Machine-learning estimates, not calculations

{"compound": "cubic Sc2O3", "space_group": "Ia-3", "system": "fluorine at an oxygen site next to a tin atom occupying a scandium site", "method": "ML-estimated HSE06", "defect-pair binding energy for F_O(-1) + Sn_Sc(-1) → F_O–Sn_Sc(-2) [eV]": 0.77}
{"compound": "beta-Si3N4", "system": "nearest-neighbour configuration of the Li_Si substitutional defect and an interstitial K atom", "method": "surrogate HSE06", "binding energy at E_F = the valence band's top [eV]": 0.9}
{"compound": "monoclinic ZrO2", "system": "cadmium in place of one zirconium atom paired with copper at a zirconium site", "method": "ML-predicted HSE06", "remark": "shallow levels aren't counted", "ε(-3/-4) referenced to the valence band edge [eV]": 2.46}
{"compound": "sinoite (Si2N2O)", "system": "nearest-neighbour configuration of substitutional Re on the Si site and F at a site normally held by O", "method": "ML-predicted HSE06", "complex binding energy, F_O(-1) + Re_Si(0) → F_O–Re_Si(-1) [eV]": 1.26}
{"compound": "alpha-quartz SiO2", "space_group": "P3221", "system": "Fe on the Si site paired with a Si atom occupying an O site", "method": "ML-estimated HSE06", "remark": "shallow levels aren't counted", "+4/+3 charge-state transition energy above the VBM [eV]": 0.43}
{"compound": "monoclinic HfO2", "space_group": "P21/c", "system": "Mn atom occupying a Hf site next to Sr at a Hf site", "method": "ML-estimated HSE06", "remark": "shallow levels aren't counted", "-2/-3 transition level relative to the CBM (downward) [eV]": 3.33}
{"compound": "silicon", "system": "complex of Ag substituting for Si and a Li atom at an interstitial site", "method": "ML-HSE06", "binding energy evaluated at the valence band's top [eV]": 0.26}
{"compound": "diamond", "system": "Sb_C–V_C complex carrying total charge 0", "method": "ML-predicted r2SCAN", "kinetic barrier to long-range diffusion [eV]": 10.3}
{"compound": "litharge-type SnO", "system": "complex of Mn substituting for Sn and a Zn_Sn substitution", "method": "ML-HSE06", "remark": "shallow levels aren't counted", "thermodynamic charge transition level (+1/0) from the valence band [eV]": 0.07}
{"compound": "4H-SiC", "system": "Au substituting for C and the H_i defect side by side", "method": "surrogate HSE06", "binding energy (positive if they attract) (Au_C(0) + H_i(+1) → Au_C–H_i(+1)) [eV]": 1.33}
{"compound": "CaF2", "space_group": "Fm-3m", "system": "As migration by the interstitial mechanism, fluorite-type, charge +3", "method": "ML-estimated r2SCAN", "migration barrier [eV]": 2.01}
{"compound": "zincite (ZnO)", "system": "K_Zn-La_Zn complex", "method": "ML-estimated HSE06", "charge-conserving binding energy for K_Zn(-1) + La_Zn(+1) → K_Zn–La_Zn(0) [eV]": 0.46}